1. monoclinic Ca1 Pt4 Ti1 (C2/m): ML-DFT-r2SCAN Drude plasma energy ħΩ_p 3.78 eV
2. Pd3VNi (C2/m): ML-DFT-r2SCAN Drude plasma energy ħΩ_p 2.75 eV
3. tetragonal Cu4 In1 (I4/mmm): ML-DFT-r2SCAN Drude plasma energy ħΩ_p 8.54 eV
4. tetragonal Co1 Ni2 Ti1 (P4/mmm): ML-DFT-r2SCAN Drude plasma energy ħΩ_p 3.27 eV
5. monoclinic Ca3 Fe1 Mg1 (C2/m): ML-DFT-r2SCAN Drude plasma energy ħΩ_p 2.42 eV
6. MgSc3P4 (I4/mmm): ML-DFT-r2SCAN Drude plasma energy ħΩ_p 3.62 eV
7. TiRh3Pt2 (C2): ML-DFT-r2SCAN Drude plasma energy ħΩ_p 3.85 eV
8. orthorhombic Ir1 Pd1 Te2 Y3 Zn2 (Amm2): ML-DFT-r2SCAN Drude plasma energy ħΩ_p 2.70 eV